Calculated results with some random noise added

At the approximate r2SCAN level, H on interstitial sites with charge -1 in zinc-blende CdTe shows a hopping barrier for long-range diffusion (in all three dimensions) of 1.29 eV. At the approximate HSE06 level, Ag(i) in charge state +1 in HfSiO4 [I41/amd] (zircon-type) shows a migration enthalpy (along [0 0 1]) of 0.03 eV. At the approximate HSE06 level, diffusing As interstitials, q = +3 in SrTiO3 [I4/mcm] (tetragonal) (remark: At the highest saddle the closed shell isn't the lowest electronic state) shows a hopping barrier for long-range diffusion (in all three dimensions) of 1.97 eV. According to approximate r2SCAN, K_i^+1 in zinc-blende ZnSe has a hopping barrier for long-range diffusion (in all three dimensions) of 0.81 eV. According to approximate r2SCAN, substitutional O on the N sublattice diffusing with a N vacancy [+2] in AlN (wurtzite) (remark: The guest and the vacancy have formal charges of one sign, so they may repel, and be kept together only by the definition) has a kinetic barrier to long-range diffusion (within the (0 0 1) plane) of 4.61 eV. At the approximate r2SCAN level, mobile interstitial Ca in charge state +2 in Si3N4 [P63/m] (β-phase) shows a migration barrier (along [0 0 1]) of 0.26 eV. According to approximate r2SCAN, migration of interstitial Cl in Al2O3 [C2/m] (θ-phase, charge -1) has a hopping barrier for long-range diffusion (along [0 1 0]) of 0.83 eV. At the approximate HSE06 level, Br on interstitial sites [+1] in MgO [Fm-3m] (rock-salt) (remark: The lowest form's or the saddle's largest moves, in the smaller cell and then in HSE06, add up to over 0.8 Å, so HSE06's value is less sure) shows a hopping barrier for long-range diffusion (in all three dimensions) of 2.69 eV. According to approximate r2SCAN, Ta migration by the interstitial mechanism in In2O3 [Ia-3] (bixbyite, charge +5) (remark: In r2SCAN a form with the displaced host atom further from the guest, or the host further rearranged, lies up to 1.2 eV below the lowest compact form) has a migration enthalpy (in all three dimensions) of 1.91 eV. At the approximate r2SCAN level, Cl in interstitial configuration, q = -1 in Ga2O3 (β-phase) shows a kinetic barrier to long-range diffusion (along [0 1 0]) of 0.32 eV. At the approximate r2SCAN level, the -4 state of vacancy-mediated Sn_Ti (V_Ti partner) in anatase TiO2 (remark: The r2SCAN search in 96 sites also met a path whose top is at only about 2.1 eV) shows a kinetic barrier to long-range diffusion (in all three dimensions) of 1.99 eV. At the approximate r2SCAN level, Rh-vacancy-assisted migration of Rh-site vanadium in fcc metallic rhodium shows a 3D migration energy barrier E_m of 1.36 eV. According to approximate r2SCAN, As atom at an interstitial site in the +3 charge state in Y2O3 [Ia-3] (bixbyite) has a migration barrier (in all three dimensions) of 1.41 eV. According to approximate r2SCAN, migration of interstitial C in Ni [Fm-3m] (fcc) has a kinetic barrier to long-range diffusion (in all three dimensions) of 1.28 eV. At the approximate HSE06 level, Ar in interstitial configuration [0] in SnO [P4/nmm] (tetragonal) (remark: The lowest form's or the saddle's largest moves, in the smaller cell and then in HSE06, add up to over 0.8 Å, so HSE06's value is less sure) shows a diffusion barrier (within the (0 0 1) plane) of 0.31 eV. At the approximate r2SCAN level, interstitial As diffusion in SiC [P63mc] (4H, charge +1, unpaired electrons: 2) (remark: If the spin changes on the way, to 0 unpaired electrons, the barrier in HSE06 could be as low as 3.06 eV) shows a migration energy (within the (0 0 1) plane) of 3.24 eV. At the approximate r2SCAN level, vacancy-mediated Co diffusion in Ru [P63/mmc] (hcp, on Ru's site, paired with a vacancy of Ru) shows a kinetic barrier to long-range diffusion (in all three dimensions) of 1.68 eV. At the approximate r²SCAN level, vacancy-mediated vanadium diffusion on the tantalum sublattice in rocksalt TaC (remark: The lowest form has the vacancy as far from the guest as the definition allows, so they may repel, and be kept together only by the definition) shows a migration barrier (in all three dimensions) of 5.24 eV. At the approximate r2SCAN level, Co in interstitial configuration in charge state 0 in orthorhombic YF3 (unpaired electrons: 1) shows an energy barrier for diffusion (excluding formation) (along [0 1 0]) of 0.06 eV. According to approximate r2SCAN, In_Ti–V_Ti pair in hcp Ti has a diffusion barrier (within the (0 0 1) plane) of 0.63 eV. According to approximate r2SCAN, the 0 state of interstitial S atoms in cubic BN has a hopping barrier for long-range diffusion (in all three dimensions) of 4.87 eV. According to approximate r2SCAN, mobile interstitial N with charge -1 in zinc-blende ZnTe (remark: The final single points moved r2SCAN's barrier by +0.13 eV, so it depends on the k-points, or on which electronic state a run finds) has a long-range migration barrier (in all three dimensions) of 0.35 eV. According to approximate HSE06, H on interstitial sites, q = -1 in bulk 2H-MoS2 has a migration energy (within the (0 0 1) plane) of 0.34 eV. According to approximate r2SCAN, C_i [-2] in monoclinic ZrO2 has a migration barrier (within the (1 0 0) plane) of 2.67 eV.